Predictions of a model fitted to DFT

Q: What does ML-HSE06 with spin–orbit coupling give for ZnO/In0.125Ga0.875N, strained to Al0.1875Ga0.8125N (0001) (remark: this method failed a lab check)?
A: The electron barrier from the first layer into the second layer is 0.00 eV.

Task: estimate the ML-DFT (r2SCAN) result for Y4CSeS2 (space group P2/m).
Answer: plasma energy ħω_p 3.75 eV

Task: estimate the ML-DFT (r2SCAN) result for Ba4MnBe3Sn4 (31-1) (space group Cc) (from the bulk band edges).
Answer: ionisation energy 3.22 eV

Task: estimate the ML-DFT (r2SCAN) result for 63TeO2–20SiO2–17SrO glass (mol%) (remark: a learned potential made the glass).
Answer: ε(0) 15.1